Crystal	Space group	Functional	Result
Ba2NF	R-3m	ML-HSE	ion-clamped dielectric constant 4.50
Ra2CdSeO6	R-3m, #166	ML-r²SCAN	r2SCAN electronic dielectric constant 4.20
Li2BeSn4C8	Imm2, #44	ML-HSE06, on the structure from r2SCAN	high-frequency dielectric constant (HSE06) 7.21
C7H4BrNO3	P2_1/c, #14	ML-r²SCAN	r2SCAN electronic dielectric constant 3.19
BiFe(BO3)2	R-3, #148	ML-HSE	ion-clamped dielectric constant 4.46
defect chalcopyrite HgAl2S4	-	ML-r²SCAN	ion-clamped dielectric constant 5.24
Ta2Te4O13	P-1, #2	ML-HSE	ion-clamped dielectric constant 4.38
Na2W2O7	Cmc21	ML-r2SCAN and PBEsol+U	ion-clamped dielectric constant 4.76